Formula & Space group & Case & Functional & Remark & Result \\
\hline
a-Si$_{0.9}$Ta$_{0.1}$O$_{1.76}$N$_{0.2}$/4H-SiC stack & - & - & ML-r2SCAN with hybrid band edges & a learned potential made the glass; this method failed a lab check & CBM of Si$_{0.9}$Ta$_{0.1}$O$_{1.76}$N$_{0.2}$ relative to 4H-SiC 2.2 eV \\
In on a β-Ga$_2$O$_3$ ($\bar{2}$01) substrate & - & - & ML-r2SCAN with HSE06 band edges & this method failed a lab check & E$_c$ − E$_F$ at the interface 0.5 eV \\
MgLaNaTeO$_6$ & P2$_1$, no. 4 & - & ML-r2SCAN and HSE06 & - & static dielectric constant ε$_0$ 14 \\
Pd$_3$NiCu$_4$Zn$_4$Ca$_4$ & F$\bar{4}$3m, no. 216 & - & ML-DFT-r2SCAN & - & plasma frequency ω$_p$ 4.2 eV \\
In4AgZn3 & Pmm2 & - & ML-DFT-r2SCAN & - & elastic shear modulus 16 GPa \\
InBi on Si(111) & - & - & ML-r2SCAN with HSE06 band edges & this method failed a lab check & E$_c$ − E$_F$ at the interface 0.7 eV \\
rutile-type SiO$_2$ (100)/Cu (001) interface & - & - & ML-r2SCAN+rVV10 & this method failed a lab check & work of separation W$_{sep}$ 0.4 J m-2 \\
Os$_{17}$Sc$_{54}$ & Immm, no. 71 & neutral Os vacancy defect, Os-rich limit & ML-DFT-r2SCAN & - & formation energy E$_f$ 1.7 eV \\
Ta3W on amorphous HfSiO4 & - & - & ML-DFT-r2SCAN & a learned potential made the glass & unrelaxed work of adhesion 2.3 J m-2 \\
Sn$_2$Hg$_3$Ag$_4$O$_9$ & P1, no. 1 & - & ML-r2SCAN+rVV10 & - & E$_f$ -0.8 eV atom⁻¹ \\
Zr$_2$Si$_2$Bi$_5$AsPt$_3$Se$_2$ & P$\bar{4}$2m, no. 111 & - & ML-DFT-r2SCAN & - & elastic shear modulus 32 GPa \\
AgSbO$_3$/BaHf$_{0.5}$Ti$_{0.5}$O$_3$ interface (substrate: AgSbO$_3$(001)) & - & - & an ML model of a dielectric-dependent hybrid + spin-orbit coupling & this method failed a lab check & VBM of AgSbO$_3$ relative to BaHf$_{0.5}$Ti$_{0.5}$O$_3$ 0.6 eV \\